Read every value below as a machine-learned estimate of what the stated method would give, not as a calculation or measurement. Some random noise has been added.

Our ML-estimated HSE06 estimate of the pair binding energy (neutral charge states, negative if unbound) for the nearest-neighbour pair of Re substituting for Ge and a single Si atom replacing Ge in Ge (Fd-3m) is about 0.4 eV.
For the interfacial work of separation of the Zn(0001)-on-CrB-type NbB(111) interface carrying Cl at 4.9 atoms per nm² (remark: not checked against measurements), ML-estimated r2SCAN yields about 0.31 J/m2.
ML-estimated r2SCAN solute segregation energy (energy with the dopant at its preferred interface site less that with it in the semiconductor) for the C_Si substitutional defect in the interfacial region of CuAl (relaxed from COD 9017528)/Si(001) (remark: an idealized interface): -0.29 eV.
This section concerns SiGe, ordered as zinc blende (the real alloy is random) with substitutional La on the Ge site sitting right next to substitutional Cr on the Si site, whose neutral-pair binding energy (positive when the pair is more stable than its separate neutral parts) in ML-estimated HSE06 is about 2.6 eV.
ML-estimated r2SCAN predicts the work of separation (relaxed separated slabs minus the joined interface, per unit area, with the impurity on its preferred side) for Pt(001)/Pd2Si(11-21) (Fe2P structure) with Mn at a dose of 6.6e14 cm^-2 between film and substrate (remark: not checked against measurements) to be about 2.7 J/m2.
Here the bulk-to-interface segregation energy for C substituting for Si at the boundary between SiGe(001) and a film of Tm (remark: an idealized interface) is given by ML-estimated r2SCAN as -0.79 eV.
ML-estimated HSE06 | zinc-blende GaSb containing the Mo_Ga substitutional defect and the Be-on-Ga substitution as nearest neighbours | pair binding energy (energy of the isolated neutral defects minus that of the neutral pair) | 0.3 eV
ML-estimated r2SCAN+rVV10 film-substrate work of separation (including relaxation, with the impurity remaining on the surface where it is more stable) for a film of Sn(100) on fluorite-type CaF2(111) with B at an areal density of 6.1 nm^-2 at the interface (remark: this method failed a lab check: a work of adhesion's change between two substrates): 0.2 J/m2.
Within ML-estimated r2SCAN, the segregation energy (final minus initial energy as the dopant leaves the semiconductor interior for the best interface site) for a substitutional As atom in the interfacial region of ScNiSi (relaxed from COD 1523283)/Si(111) (remark: an idealized interface) comes to -1.46 eV.
The interstitial trapping energy (energy before capture minus energy after, neutral charge states throughout) that ML-estimated HSE06 assigns to a vacancy decorated with three Mg on adjacent substitutional sites in Si after capturing one H atom in an interstitial position is about 2.14 eV.
The ML-estimated r2SCAN relaxed adhesion energy (work per area to split the interface, minimized over which surface keeps the impurity) for Ru(0001) in contact with anti-CdI2-type Ta2C(01-12) across an interface containing Cl at 1/2 monolayer coverage (remark: not checked against measurements) is about 0.37 J/m2.
The ML-estimated r2SCAN+rVV10 prediction for the work of separation (relaxed separated slabs minus the joined interface, per unit area, with the impurity on its preferred side) of FeSi-type CoSi(110) coated with Au(001), with S impurities at 4.9e14 cm⁻² at the boundary (remark: this method has passed no lab check, and failed one on pairs that react) is 1.31 J/m².
